HgMgSe2 (P3m1, trigonal), H interstitial; ML-r2SCAN+rVV10 with HSE06 band edges (remark: further charges may be stable); (+/0) level relative to the valence band maximum: 1.16 eV
PaScCd2O6 (R3, rhombohedral), Pa vacancy defect; ML-hybrid DFT (HSE06) (remark: further charges may be stable); (+/0) level relative to the valence band maximum: 1.38 eV
CdHgO2 (R-3m, rhombohedral), S dopant on an O site; ML-r2SCAN with HSE06 band edges (remark: further charges may be stable); (+/0) level relative to the valence band maximum: 0.41 eV
cubic WCaBa2O6, K dopant on a Ba site; ML-DD-RSH-CAM (remark: further charges may be stable); (+/0) level relative to the valence band maximum: 1.41 eV